Properties predicted by machine learning for real and hypothetical materials (not first-principles results):

[ML-r²SCAN with HSE06 band edges] monoclinic Cu2GaAlSe2S2 [C2, #5], substitutional magnesium on the aluminum site (remark: further charges may be stable): charge-state transition level (0/-) referenced to the VBM = 0.08 eV
[ML-r²SCAN+rVV10] triclinic LuNbPb5Se6O21 [P1, #1]: bulk modulus B = 42.8 GPa
[ML-r2SCAN] orthorhombic MgGaInO4 [Imma, #74], calculated at 300 K: lattice thermal conductivity without isotope scattering = 22.4 W/m-K
[ML-r2SCAN] tetragonal AlNiGeSe2 [I-42m, #121]: shear modulus = 21.0 GPa